Properties predicted by machine learning (not calculations)

an ML model of a dielectric-dependent hybrid+SOC predicts that the β-AlGaO₃/β-(In₀.₁₂₅Ga₀.₈₇₅)₂O₃ heterojunction grown on β-Al₀.₅Ga₁.₅O₃(2̄01) (remark: this method failed a lab check) has a valence-band offset (first layer minus the second layer) of -0.36 eV.

an ML model of a dielectric-dependent hybrid+SOC predicts that the LaAl₀.₂₅Sc₀.₇₅O₃/LaYO₃ heterojunction grown on PbZr₀.₂₅Sn₀.₇₅O₃(001) (remark: this method failed a lab check) has a valence-band offset (first layer minus the second layer) of 0.11 eV.

an ML model of a dielectric-dependent hybrid+SOC gives the AgTaO₃/PbTiO₃ heterojunction grown on KSbO₃(001) (remark: this method failed a lab check) a valence-band offset (first layer minus the second layer) of -0.54 eV.

an ML model of a dielectric-dependent hybrid+SOC predicts that PbZr0.25Ge0.75O3/NaTa0.5Sb0.5O3 on SrTiO3(001) (remark: this method failed a lab check) has a valence-band offset (first layer minus the second layer) of 1.39 eV.